Estimates for ideal, clean interfaces

ML-predicted r2SCAN+rVV10 gives P2_13 CoSi(111) with a Pm-3m TbHg(111) overlayer a W_sep of 3.17 J m-2.
ML-predicted r2SCAN+rVV10 predicts that Pm-3m CsCl(110) with a P4/mmm MnPt(001) overlayer (remark: this method failed a lab check: work of separation) has a W_sep of 0.44 J m-2.
ML-predicted r2SCAN+rVV10 predicts that P63mc ZnO(11-20) on I-4m2 KGa3(112) has a W_sep of 0.97 J m-2.
ML-predicted r2SCAN+rVV10 gives P4_2/mnm IrO2(110) with an I4/mmm Pt2Si(112) overlayer a W_sep of 2.07 J m-2.
ML-predicted r2SCAN+rVV10 predicts that Fm-3m Au(111) on Cmce CoGe2(110) has a W_sep of 2.27 J m-2.
ML-predicted r2SCAN+rVV10 gives R-3m CuCrO2(1-102) with a Fm-3m Au(110) overlayer (remark: this method failed a lab check: work of separation) a W_sep of 1.31 J m-2.
ML-predicted r2SCAN+rVV10 predicts that a Sc(0001) coating on MoB2(10−14) (rhombohedral MoB2 type) (remark: this method has passed no lab check, and failed one on pairs that react) has a W_sep of 4.25 J m-2.
ML-predicted r2SCAN+rVV10 predicts that Pnma CaZrO3(010) with a R-3m CaCN2(11-20) overlayer has a W_sep of 1.01 J m-2.
ML-predicted r2SCAN+rVV10 predicts that Fm-3m NaF(100) with a Fm-3m LaSe(100) overlayer (remark: this method failed a lab check: work of separation) has a W_sep of 0.42 J m-2.
ML-predicted r2SCAN+rVV10 predicts that P-3m1 HfSe2(0001) with a Fm-3m NaF(100) overlayer has a W_sep of 0.27 J m-2.
ML-predicted r2SCAN+rVV10 predicts that R-3m SmSI(0001) on R-3m KTbS2(0001) has a W_sep of 0.24 J m-2.
ML-predicted r2SCAN+rVV10 gives Pm-3m ScF3(110) with a R-3m NaInS2(10-14) overlayer a W_sep of 0.43 J m-2.
ML-predicted r2SCAN+rVV10 gives Pm-3m BaZrO3(100) on I-42m Cu2CdSiTe4(001) a W_sep of 0.83 J m-2.
ML-predicted r2SCAN+rVV10 predicts that Fm-3m NbN(100) on Fd-3m NdPt2(110) has a W_sep of 2.09 J m-2.
ML-predicted r2SCAN+rVV10 gives P63/mmc Ti2AlN(0001) on Pm-3n Nb3Pt(100) a W_sep of 5.08 J m-2.
ML-predicted r2SCAN+rVV10 predicts that I4/mcm TlInTe2(100) with a P6_3/mcm Ti5Si3(10-11) overlayer (remark: this method failed a lab check: work of separation) has a W_sep of 1.65 J m-2.
ML-predicted r2SCAN+rVV10 gives Cmme Pb2OClF(111) with a P-3m1 SrMg2As2(0001) overlayer a W_sep of 0.94 J m-2.
ML-predicted r2SCAN+rVV10 predicts that P-42_1c Pd4Se(100) with a R-3m PdCoO2(0001) overlayer has a W_sep of 3.74 J m-2.
ML-predicted r2SCAN+rVV10 gives Pnnm Pd2B(110) with a Pnma Ni2Si(101) overlayer a W_sep of 3.08 J m-2.
ML-predicted r2SCAN+rVV10 gives R-3m ScAlCO(01-12) with a P6_3/mmc Zr(10-10) overlayer (remark: this method failed a lab check: work of separation) a W_sep of 2.35 J m-2.
ML-predicted r2SCAN+rVV10 predicts that an Au(001) coating on PtSi(210) (MnP type) (remark: this method has passed no lab check, and failed one on pairs that react) has a W_sep of 2.34 J m-2.
ML-predicted r2SCAN+rVV10 gives Pm-3m TlCl(100) with a Pnma Ir2Si(001) overlayer (remark: this method failed a lab check: work of separation) a W_sep of 0.95 J m-2.
ML-predicted r2SCAN+rVV10 gives C2/c Lu2SiO5(10-1) on F-43m BeS(111)B a W_sep of 1.37 J m-2.
ML-predicted r2SCAN+rVV10 predicts that P4/mmm TaRu(101) with a P4_2/mnm CrO2(100) overlayer has a W_sep of 3.7 J m-2.